Y$_2$Ga (space group Pnma, orthorhombic), (1 0 2) surface by ML-r²SCAN+rVV10 -> workfunction 3.3 eV
Y$_4$Rh$_7$Ge$_6$ (space group I4/mmm, tetragonal), (1 0 3) surface by ML-r²SCAN+rVV10 -> workfunction 3.9 eV
Sc2Ir3Ga (space group P-3m1), (10-13) surface by ML-r2SCAN -> workfunction 4.1 eV
Ca3S (space group R-3), (2-1-16) surface by ML-r2SCAN -> workfunction 2.7 eV